SrGa2Se4 (P4/nbm) (at 300 K) was studied in ML-r2SCAN+rVV10, where its median relaxation time τ of the heat carriers equals 13.7 ps.

Within ML-r2SCAN meta-GGA, CsAl7O2N6 (I-4m2) (at 300 K) is found to have a median relaxation time τ of the heat carriers of 6.0 ps.

MgMnGa4Se8 (P-4, tetragonal) (at 300 K) was studied in ML-r2SCAN+rVV10, where its median relaxation time τ of the heat carriers equals 39.9 ps.

ZnPdCl6 (R-3, rhombohedral) (at 300 K) was studied in ML-r2SCAN meta-GGA, where its median relaxation time τ of the heat carriers equals 10.4 ps.

KTl3WO6 (C2/c, monoclinic) (at 300 K) was studied in ML-r2SCAN meta-GGA, where its median relaxation time τ of the heat carriers equals 8.2 ps.

Within ML-r2SCAN meta-GGA, Nb6Cd6Te2O27 (Fd-3m, cubic) (at 300 K) is found to have a median relaxation time τ of the heat carriers of 3.97 ps.

ThSn2O6 (Pca21, orthorhombic) (at 300 K) was studied in ML-r2SCAN meta-GGA, where its median relaxation time τ of the heat carriers equals 19.7 ps.

Sr2GeO3 (P-3m1) (at 300 K) was studied in ML-r2SCAN+U, where its median relaxation time τ of the heat carriers equals 5.2 ps.

CaTaCl2OF11 (P4/mmm) (at 300 K) was studied in ML-r2SCAN+rVV10, where its median relaxation time τ of the heat carriers equals 2.40 ps.

Ca2SnGeTe4 (Pmn21, orthorhombic) (at 300 K) was studied in ML-r2SCAN+rVV10, where its median relaxation time τ of the heat carriers equals 3.93 ps.

Within ML-r2SCAN meta-GGA, CoSbO4 (P-421m) (at 300 K) is found to have a median relaxation time τ of the heat carriers of 15.8 ps.

Within ML-r2SCAN meta-GGA, Rb2Li2SiO4 (P63mc, hexagonal) (at 300 K) is found to have a median relaxation time τ of the heat carriers of 4.7 ps.

Al2MgSnO6 (R3, rhombohedral) (at 300 K) was studied in ML-r2SCAN meta-GGA, where its median relaxation time τ of the heat carriers equals 16.9 ps.

Within ML-r2SCAN meta-GGA, ScGeO3 (P-31m, trigonal) (at 300 K) is found to have a median relaxation time τ of the heat carriers of 31.4 ps.

Within ML-r2SCAN meta-GGA, ZrNb3O6 (P3, trigonal) (at 300 K) is found to have a median relaxation time τ of the heat carriers of 27.9 ps.

Within ML-r2SCAN meta-GGA, LaAl3(BO3)4 (Cmc21, orthorhombic) (at 300 K) is found to have a median relaxation time τ of the heat carriers of 6.9 ps.

Within ML-r2SCAN+U, NbCoRuS6 (P312, trigonal) (at 300 K) is found to have a median relaxation time τ of the heat carriers of 16.9 ps.

Within ML-r2SCAN meta-GGA, Bi2MgSnO6 (R3, rhombohedral) (at 300 K) is found to have a median relaxation time τ of the heat carriers of 19.8 ps.

Tl2Zn3Te4 (Ibam, orthorhombic) (at 300 K) was studied in ML-r2SCAN meta-GGA, where its median relaxation time τ of the heat carriers equals 3.09 ps.

Within ML-r2SCAN meta-GGA, YO2 (Pa-3, cubic) (at 300 K) is found to have a median relaxation time τ of the heat carriers of 8.7 ps.

Ba2CuInS4 (P21, monoclinic) (at 300 K) was studied in ML-r2SCAN meta-GGA, where its median relaxation time τ of the heat carriers equals 8.6 ps.

stibiocolumbite (NbSbO4) (at 300 K) was studied in ML-r2SCAN meta-GGA, where its median relaxation time τ of the heat carriers equals 3.37 ps.

Cd4S3Se (P-43m, cubic) (at 300 K) was studied in ML-r2SCAN+rVV10, where its median relaxation time τ of the heat carriers equals 64 ps.

Within ML-r2SCAN meta-GGA, gadolinium orthotantalate (C2/c, monoclinic) (at 300 K) is found to have a median relaxation time τ of the heat carriers of 8.4 ps.

Within ML-r2SCAN meta-GGA, Zr2Ni2GaSb (I-42d, tetragonal) (at 300 K) is found to have a median relaxation time τ of the heat carriers of 14.8 ps.

CsNa2P (Pmmn) (at 300 K) was studied in ML-r2SCAN+rVV10, where its median relaxation time τ of the heat carriers equals 6.3 ps.

barium selenate (Cmcm, orthorhombic) (at 300 K) was studied in ML-r2SCAN meta-GGA, where its median relaxation time τ of the heat carriers equals 4.11 ps.

Within ML-r2SCAN+U, Sr30MnFeO32 (Pmmm, orthorhombic) (at 300 K) is found to have a median relaxation time τ of the heat carriers of 19.4 ps.

Within ML-r2SCAN meta-GGA, KMgVF6 (Imma, orthorhombic) (at 300 K) is found to have a median relaxation time τ of the heat carriers of 0.86 ps.

Ga2S3 (C2221) (at 300 K) was studied in ML-r2SCAN+rVV10, where its median relaxation time τ of the heat carriers equals 38.5 ps.

Ca2TiO4 (Im-3m, cubic) (at 300 K) was studied in ML-r2SCAN meta-GGA, where its median relaxation time τ of the heat carriers equals 2.91 ps.

Within ML-r2SCAN meta-GGA, Ga2O(AsO4) (P-1, triclinic) (at 300 K) is found to have a median relaxation time τ of the heat carriers of 5.3 ps.